Output of a DFT surrogate for materials that may not exist:

amorphous Si70Zr30 oxynitride with 8% N by ML-r2SCAN+rVV10 (remark: a learned potential made the glass) -> formation energy -2.96 eV atom⁻¹
Au₃AsTe₄ (Pmn2₁) by ML-DFT (r2SCAN) -> predicted E_gap 0.00 eV
glassy Al₁₀Ni₉Ta₈₁ by ML-DFT (r2SCAN) (remark: a learned potential made the glass; the modulus is about 15% above a fully relaxed glass's) -> Young modulus 146 GPa
ZrCo₃Fe₈O₁₆ (Cm) by ML-r2SCAN+U -> shear modulus G 63 GPa
amorphous SiO₂–HfO₂ dielectric stack incorporating a layer of Rb–Sc–O with cation fractions of 50% Rb and 50% Sc by ML-DFT (r2SCAN) (remark: a learned potential made the glass; this method failed a lab check; the HfO2 is largely crystalline) -> threshold voltage shift -1.138 V
C₂₁H₁₂ClN₃O (1 1̄ 0) surface (P1̄) by ML-DFT (r2SCAN) -> surface energy σ 0.05 J/m2
InFeCo4Ge2 (P2/m) by ML-DFT (r2SCAN) -> ωp 4.19 eV
Sr₇Zr(BO₃)₆ (R3̄), Cr substituting for Zr, at the chemical potential limit most favorable to the defect by ML-r2SCAN with HSE06 band edges (remark: further charges may be stable) -> formation energy ΔEf with the Fermi level at the center of the bandgap -0.34 eV
Tl₂B₁₂Br₁₂ (1 0 0) surface (Fm3̄) by ML-r2SCAN+rVV10 -> surface energy σ 0.14 J/m2
La₀.₄₈Si₀.₃₁Y₀.₂₁OxNy glass (N/(N+O) = 0.2) by ML-hybrid DFT (HSE06) (remark: a learned potential made the glass) -> predicted band gap (tail states included) 4.13 eV
CdGa₄Sb₄Se (R3m), Sb-on-Se antisite defect, at the chemical potential limit most favorable to the defect by ML-r2SCAN with HSE06 band edges (remark: further charges may be stable) -> formation energy ΔEf with the Fermi level at the center of the bandgap 0.24 eV
Lu₈Hf₃Se₁₈ (C2/m) by ML-hybrid DFT (HSE06) -> high-frequency dielectric constant 6.74